Predictions of a model fitted to DFT for materials that may not exist (not calculations):

ML-RPBE gives a Ti$_2$SnC(11-20) slab in #166 an adsorption energy of CH3 by RPBE of 0.27 eV.

ML-r2SCAN meta-GGA predicts that Ti3Nb4Pt8O in Cmmm has a shear modulus of 104 GPa.

ML-r2SCAN+rVV10 gives the Zr(0001)–ML SnS$_2$ interface a unrelaxed work of separation of 8.72 J/m².

an ML model of a learned potential gives amorphous Au72As18Ta10 oxide a density of 4.92 g/cm³.

ML-r2SCAN+rVV10 predicts that a trigonal Hf$_2$N$_2$S(01-11)/cubic TaC(100) junction (remark: this method failed a lab check) has a work of separation of 1.72 J/m².

ML-r2SCAN with HSE06's shift predicts that glassy Si22.7Nb7.5La2.3O67.5 (remark: a learned potential made the glass; this method failed a lab check) has a predicted Tauc gap of 4.82 eV.

ML-r2SCAN+rVV10 with HSE06 band edges gives the Rh(100)–ML α-In$_2$Se$_3$ (tetrahedral In down) interface (remark: this method failed a lab check) an electron barrier of 0.14 eV.

ML-r2SCAN+rVV10 gives amorphous Si66Al23W11 oxide (remark: a learned potential made the glass) a formation energy of -2.87 eV/atom.

ML-r2SCAN+rVV10 gives Hg3CF3 in R-3 a plasma frequency of 2.44 eV.

ML-r2SCAN meta-GGA gives Ni$_3$Au$_3$Ge in #166 a plasma frequency of 4.76 eV.

ML-r2SCAN+rVV10 gives amorphous Si58Ge28Ba14 oxide (remark: a learned potential made the glass) a density of 3.25 g/cm³.

ML-r2SCAN+rVV10 predicts that the Cd–Hg antisite pair in HgCdTe$_2$ in #4 (charge: 0) has an energy to exchange two nearby atoms of 0.00 eV.

ML-r2SCAN meta-GGA predicts that a BaPt$_3$Bi$_2$(10-10) slab in #183 has a work function of 3.07 eV.

ML-HSE06 hybrid DFT predicts that a CaV$_5$O$_7$(11-1) slab in #14 (from the bulk band edges) has an ionization energy of 3.20 eV.

ML-r2SCAN+rVV10 predicts that Sr5Bi2Se2S6 in P-3m1 (at 300 K) has an isotopically pure lattice thermal conductivity of 2.94 W/(m K).

ML-r2SCAN meta-GGA gives GaCd$_4$S$_8$ in #166 a plasma frequency of 1.92 eV.